Approximate values from a learned model:

We ran ML-r²SCAN+rVV10 on Mo3P8WO32 (Pmm2) and found that its mean electron mass is 7.1 electron masses.

When Li<sub>2</sub>AgLaBr<sub>6</sub> (No. 146) is calculated with ML-r²SCAN+rVV10, the mean electron mass is 13.7 electron masses.

When Ge<sub>20</sub>H<sub>28</sub>P<sub>6</sub>Te<sub>6</sub>S<sub>2</sub> (No. 2) is calculated with ML-r²SCAN+rVV10, the mean electron mass is 0.79 electron masses.

When MoCrSbO<sub>6</sub> (No. 102) is calculated with ML-r²SCAN+U, the mean electron mass is 3.9 electron masses.

We ran ML-DFT (r2SCAN) on CaZn<sub>2</sub>O<sub>3</sub> (No. 15) and found that its mean electron mass is 0.32 electron masses.

When CaMgNiH<sub>4</sub> (No. 164) is calculated with ML-DFT (r2SCAN), the mean electron mass is 0.71 electron masses.

When Rb<sub>2</sub>Zn<sub>3</sub>GeP<sub>4</sub> (No. 21) is calculated with ML-DFT (r2SCAN), the mean electron mass is 0.271 electron masses.

When Hf<sub>2</sub>ON<sub>2</sub> (No. 146) is calculated with ML-DFT (r2SCAN), the mean electron mass is 0.93 electron masses.

When Na2CrMnS4 (C2/m) is calculated with ML-DFT (r2SCAN), the mean electron mass is 1.36 electron masses.

When BaSrVF6 (P-31c) is calculated with ML-r²SCAN+U, the mean electron mass is 0.56 electron masses.

When CsAlP<sub>2</sub>S<sub>7</sub> (No. 5) is calculated with ML-r²SCAN+rVV10, the mean electron mass is 1.24 electron masses.

We ran ML-DFT (r2SCAN) on Li<sub>9</sub>Mg<sub>2</sub>Ag<sub>3</sub>Cl<sub>16</sub> (No. 148) and found that its mean electron mass is 0.48 electron masses.

When nitrate of soda (No. 191) is calculated with ML-DFT (r2SCAN), the mean electron mass is 2.31 electron masses.

When InSnWO<sub>6</sub> (No. 102) is calculated with ML-r²SCAN+U, the mean electron mass is 2.15 electron masses.

When AcScGeO<sub>5</sub> (No. 15) is calculated with ML-DFT (r2SCAN), the mean electron mass is 0.48 electron masses.

We ran ML-r²SCAN+rVV10 on K4ICl3 (Cmmm) and found that its mean electron mass is 0.42 electron masses.

We ran ML-DFT (r2SCAN) on LaIn<sub>4</sub>Fe<sub>3</sub>As<sub>2</sub>P<sub>6</sub>O<sub>32</sub> (No. 14) and found that its mean electron mass is 30 electron masses.

We ran ML-r²SCAN+rVV10 on C5H5Cl2Ru (C2/c) and found that its mean electron mass is 10.8 electron masses.

We ran ML-r²SCAN+U on KSrIrWO6 (C2) and found that its mean electron mass is 1.36 electron masses.

When SrBiAlS4 (P21/m) is calculated with ML-r²SCAN+rVV10, the mean electron mass is 0.68 electron masses.

When double perovskite IrNd₂O₆Zn is calculated with ML-DFT (r2SCAN), the mean electron mass is 6.4 electron masses.

We ran ML-DFT (r2SCAN) on Na<sub>3</sub>Ti<sub>3</sub>MnAlTl<sub>2</sub>O<sub>13</sub> (No. 5) and found that its mean electron mass is 0.85 electron masses.

We ran ML-DFT (r2SCAN) on Ca<sub>3</sub>Ce<sub>2</sub>HfP<sub>6</sub> (No. 12) and found that its mean electron mass is 4.6 electron masses.

When Ti<sub>2</sub>MnSn<sub>3</sub>O<sub>12</sub> (No. 156) is calculated with ML-r²SCAN+U, the mean electron mass is 4.3 electron masses.

We ran ML-r²SCAN+rVV10 on Ge5F12 (P21/c) and found that its mean electron mass is 1.74 electron masses.

We ran ML-r²SCAN+U on Cu<sub>2</sub>PdO<sub>3</sub> (No. 15) and found that its mean electron mass is 1.82 electron masses.

When SnCoTe (No. 14) is calculated with ML-DFT (r2SCAN), the mean electron mass is 1.12 electron masses.

When SeSb2 (P41212) is calculated with ML-r²SCAN, without spin-orbit coupling, the mean electron mass is 0.35 electron masses.

We ran ML-r²SCAN+U on MgFe<sub>11</sub>Ge<sub>2</sub>O<sub>22</sub> (No. 8) and found that its mean electron mass is 3.6 electron masses.

We ran ML-DFT (r2SCAN) on Zr<sub>2</sub>I<sub>3</sub>Br (No. 31) and found that its mean electron mass is 0.94 electron masses.

We ran ML-DFT (r2SCAN) on KCdScF<sub>6</sub> (No. 74) and found that its mean electron mass is 0.72 electron masses.

We ran ML-r²SCAN+rVV10 on Si<sub>16</sub>H<sub>16</sub>BLiO<sub>20</sub> (No. 82) and found that its mean electron mass is 2.56 electron masses.